Learned estimates of DFT results.

Crystal  Space group  Functional  Mean linear thermal expansion at 300 K by r2SCAN [10⁻⁶/K]
CsUNpO6  Imma  ML-r²SCAN, quasi-harmonic to first order  6.2